Estimated by a model fitted to DFT

We ran surrogate HSE06 on Na at an Y site paired with substitutional Si on the Y sublattice in cubic Y2O3 [Ia-3] (remark: shallow levels aren't counted) and found that its energy of the +1/0 transition above the valence band top is 1.07 eV.

When a single P atom replacing O paired with a vacancy on the Ga sublattice at nearest-neighbour distance in beta-Ga2O3 [C2/m] is calculated with ML-predicted HSE06 (remark: shallow levels aren't counted), the position of the 0/-2 level above the VBM is 3.21 eV.

We ran surrogate HSE06 on Cl on the S sublattice in the first coordination shell of substitutional F on the S site in zinc-blende ZnS [F-43m] (remark: shallow levels aren't counted) and found that its transition level for +2/0 relative to the VBM is 2.24 eV.

We ran ML-estimated HSE06 on a complex of a Be_i interstitial and a manganese atom at an interstitial site in diamond cubic Si (remark: shallow levels aren't counted) and found that its ε(+2/+1) above the valence band maximum is 0.13 eV.

When the first-neighbour pair formed by As occupying one O site and Br on the O sublattice in alpha-quartz SiO2 [P3221] is calculated with ML-predicted HSE06 (remark: shallow levels aren't counted), the transition level above valence band (+1/0) is 2.92 eV.

When the Mg_In-N_i pair in zinc-blende InP is calculated with surrogate HSE06 (remark: shallow levels aren't counted), the transition level above valence band (0/-1) is 1.01 eV.

We ran estimated HSE06 on As at a Si site next to Hf at a Si site in β-Si3N4 (remark: shallow levels aren't counted) and found that its transition level for +1/-1 relative to the VBM is 3.26 eV.

When a single Fe atom replacing Al with F at a site normally held by O as its nearest neighbour in sapphire (Al2O3) is calculated with ML-HSE06 (remark: shallow levels aren't counted), the thermodynamic +2/+1 level above the valence band is 0.63 eV.

When the Ca_Hf-I_O pair in polar orthorhombic HfO2 is calculated with ML-estimated HSE06 (remark: shallow levels aren't counted), the +4/+3 ionization level above the VBM is 0.32 eV.

We ran ML-estimated HSE06 on the 1NN complex of a single Se atom replacing As with a vacancy left by a missing Ga atom in zinc-blende GaAs (remark: shallow levels aren't counted) and found that its (0/-1) level measured from the valence band maximum is 0.23 eV.

We ran ML-HSE06 on one C atom in place of a host Sn atom immediately neighbouring the Lu_Sn substitutional defect in cassiterite (SnO2) (remark: shallow levels aren't counted) and found that its transition level above valence band (+2/+1) is 0.18 eV.

When the Fe_Ti-V_Ti complex in rutile TiO2 [P42/mnm] is calculated with ML-predicted HSE06 (remark: shallow levels aren't counted), the -4/-5 thermodynamic level (from VBM) is 1.27 eV.

When Ca on Ga's site next to Se on N's site in wurtzite GaN is calculated with ML-HSE06 (remark: shallow levels aren't counted), the ε(+1/0) above the valence band maximum is 0.31 eV.

We ran surrogate HSE06 on a nearest-neighbor pair of hydrogen on the carbon site and chromium at a carbon site in 4H-SiC [P63mc] (remark: shallow levels aren't counted) and found that its location of ε(-1/-2) above the valence band edge is 3.03 eV.

We ran ML-predicted HSE06 on Ca substituting for Hf paired with a Ti atom occupying a Zr site in Hf0.5Zr0.5O2 in hafnia's polar orthorhombic form, with Hf and Zr in alternate (001) planes (remark: shallow levels aren't counted) and found that its position of the +1/0 level above the VBM is 0.59 eV.

When the first-neighbour pair formed by P substituting for O and Al on the Si sublattice in orthorhombic Si2N2O is calculated with ML-estimated HSE06 (remark: shallow levels aren't counted), the E(+3/+1) − E_VBM is 0.96 eV.

When a nearest-neighbor pair of S replacing an O atom and a C_Si substitution in zircon, ZrSiO4 is calculated with estimated HSE06 (remark: shallow levels aren't counted), the ε(+4/+2) − E_V is 1.15 eV.

When F at a site normally held by Sb paired with substitutional Ge on the Ga site at nearest-neighbour distance in zinc-blende GaSb [F-43m] is calculated with ML-predicted HSE06 (remark: shallow levels aren't counted), the thermodynamic +1/-1 level above the valence band is 0.42 eV.

We ran surrogate HSE06 on a complex of Li replacing a W atom and a Sn_W substitution in bulk 2H-WS2 (remark: shallow levels aren't counted) and found that its transition level for 0/-1 relative to the VBM is 0.21 eV.

We ran surrogate HSE06 on the Ge_In-Na_In pair in bixbyite In2O3 [Ia-3] (remark: shallow levels aren't counted) and found that its E(+1/0) − E_VBM is 0.58 eV.

When Al at a B site paired with Y in place of one B atom in bulk hexagonal BN is calculated with ML-predicted HSE06 (remark: shallow levels aren't counted), the thermodynamic charge transition level (-1/-2) from the valence band is 4.87 eV.

We ran ML-predicted HSE06 on a nearest-neighbor pair of O in place of one Sc atom and a Nb_Sc substitution in cubic Sc2O3 [Ia-3] (remark: shallow levels aren't counted) and found that its transition level above valence band (0/-1) is 3.66 eV.

When Ag on Al's site next to interstitial N in wurtzite AlN is calculated with ML-estimated HSE06 (remark: shallow levels aren't counted), the +1/0 thermodynamic level (from VBM) is 1.27 eV.

We ran ML-estimated HSE06 on Nb substituting for Ge next to Sb on the Ge site in argutite (GeO2) (remark: shallow levels aren't counted) and found that its ε(+2/+1) referenced to the valence band edge is 3.66 eV.

We ran ML-estimated HSE06 on the Sc_Ga-V_Ga complex in zinc-blende GaP [F-43m] (remark: shallow levels aren't counted) and found that its energy of the -2/-3 transition above the valence band top is 1.13 eV.

We ran estimated HSE06 on indium substituting for zirconium next to sodium at a zirconium site in monoclinic ZrO2 (remark: shallow levels aren't counted) and found that its transition level above valence band (0/-1) is 0.74 eV.

We ran ML-predicted HSE06 on Mg substituting for Sr paired with a Co atom at an interstitial site in tetragonal SrTiO3 [I4/mcm] (remark: shallow levels aren't counted) and found that its location of ε(+2/+1) above the valence band edge is 2.19 eV.

We ran ML-estimated HSE06 on the Si_W substitutional defect immediately neighbouring N on the Se sublattice in bulk 2H-WSe2 (remark: shallow levels aren't counted) and found that its energy of the -1/-2 transition above the valence band top is 0.85 eV.

We ran ML-estimated HSE06 on a N_i interstitial beside As replacing a Zn atom in wurtzite ZnO [P63mc] (remark: shallow levels aren't counted) and found that its +2/+1 thermodynamic level (from VBM) is 1.67 eV.

We ran estimated HSE06 on the La_Hf-F_i pair in hafnon, HfSiO4 (remark: shallow levels aren't counted) and found that its transition level above valence band (+1/0) is 0.22 eV.

We ran surrogate HSE06 on the O interstitial and the Ca-on-Cd substitution on neighbouring sites in zinc-blende CdTe (remark: shallow levels aren't counted) and found that its ε(+1/0) above the valence band maximum is 0.02 eV.

When a single Zr atom replacing Al immediately neighbouring one Cu atom in an interstitial position in rhombohedral LaAlO3 is calculated with ML-estimated HSE06 (remark: shallow levels aren't counted), the +2/0 thermodynamic level (from VBM) is 4.64 eV.